A fitted model's guesses for possibly hypothetical materials.

| compound | space group | system | method | remark | defect formation energy at mid-gap [eV] |
|---|---|---|---|---|---|
| BiAlS$_3$ | Pm, No. 6 | palladium atom occupying an aluminum lattice site (Pd$_{\mathrm{Al}}$), optimal growth conditions for forming the defect | ML-r²SCAN with HSE06 band edges | further charges may be stable | 1.03 |